Machine-learning estimates for possibly hypothetical materials (not calculations)

Task: estimate the ML-r²SCAN result for the (001) surface of niobium nickel indium antimonide Nb2Ni2InSb (I-42d).
Answer: predicted gap at face 0.0 eV